Estimated by a model fitted to DFT

When monoclinic tantalum triselenide (001) on L12 NbIr3 (110) is calculated with ML-r2SCAN+rVV10, the interface separation energy is 2.5 J/m2.
When tetragonal titanium trialuminide (112) on hexagonal AuSn (0001) is calculated with ML-r2SCAN+rVV10, the interface separation energy is 2.6 J/m2.
When cubic lead selenide (111) on orthorhombic Ag5SbS4 (110) is calculated with ML-r2SCAN+rVV10, the interface separation energy is 0.6 J/m2.
We ran ML-r2SCAN+rVV10 on tetragonal ditantalum silicide (211) on M'-GdTaO4 (010) (remark: this method failed a lab check: work of separation) and found that its interface separation energy is 1.4 J/m2.
We ran ML-r2SCAN+rVV10 on hexagonal titanium diboride (10-12) on tetragonal manganese(II) fluoride (110) (remark: this method failed a lab check: work of separation) and found that its interface separation energy is 2 J/m2.
We ran ML-r2SCAN+rVV10 on hexagonal Zr5Al3C (10-10) on fcc platinum (100) and found that its interface separation energy is 5.9 J/m2.
We ran ML-r2SCAN+rVV10 on B2 TiTc (111) on antifluorite sodium oxide (111) (remark: this method failed a lab check: work of separation) and found that its interface separation energy is 1.6 J/m2.
We ran ML-r2SCAN+rVV10 on tetragonal CuMnAs (001) on tetragonal terbium oxytelluride (101) (remark: this method failed a lab check: work of separation) and found that its interface separation energy is 1.4 J/m2.
When cubic sodium bromide (100) on α-SrBr2 (001) is calculated with ML-r2SCAN+rVV10, the interface separation energy is 0.3 J/m2.
We ran ML-r2SCAN+rVV10 on tetragonal Ti4O5 (001) on cubic TiW (100) [bcc (100)] and found that its interface separation energy is 3.2 J/m2.
We ran ML-r2SCAN+rVV10 on hexagonal Nb3Se4 (10-10) on pyroxene-type BiGaO3 (001) (remark: this method failed a lab check: work of separation) and found that its interface separation energy is 1 J/m2.
When rhombohedral bismuth telluride (0001) on orthorhombic germanium selenide (100) is calculated with ML-r2SCAN+rVV10, the interface separation energy is 0.3 J/m2.
We ran ML-r2SCAN+rVV10 on trigonal discandium carbide (0001) on orthorhombic CsCuO (110) (remark: this method failed a lab check: work of separation) and found that its interface separation energy is 0.5 J/m2.
We ran ML-r2SCAN+rVV10 on orthorhombic zinc germanium nitride (100) on monoclinic HgCdO2 (100) and found that its interface separation energy is 1.4 J/m2.
When tantalum (110)/YB-ended yttrium diboride (11−21) (aluminium diboride structure) is calculated with ML-r2SCAN+rVV10 (remark: this method has passed no lab check, and failed one on pairs that react), the work of interfacial separation per unit area is 4 J/m2.
When orthorhombic Fe3Al2Si4 (010) on tetragonal titanium diantimonide (110) is calculated with ML-r2SCAN+rVV10, the interface separation energy is 2.3 J/m2.